ML-r²SCAN with HSE06 band edges gives a film of NbPtSi on InP(001) (remark: this method failed a lab check) a barrier height ΦBn of 0.42 eV.